Estimates, from a fitted model

For each compound: ML-estimated band gap [eV]; ML-estimated thermal conductivity κ [W/(m K)]; ML-estimated melting point [kelvins]; ML-estimated formation energy [eV/atom]; ML-estimated static dielectric constant
BaNd2O4: 4.6 1.7 2291 -3.50 23
CsEu$_{0.95}$Pb$_{0.05}$AsS$_3$: 1.7 0.8 1038 -1.34 10
HoFe0.57Cr0.43O3: 1.9 3.5 2122 -2.99 22
S0.95Se0.05 (R-3): 2.5 1.5 355 -0.01 6.2
PrI3O12: 3.4 2.0 799 -0.79 9
ZrSbS2Cl: 1.5 1.3 1083 -1.32 27
Mo$_{0.03}$W$_{0.97}$S$_2$: 2.1 100 1668 -0.90 11
NaTa$_3$(TeO$_6$)$_2$: 4.1 1.5 1450 -2.36 35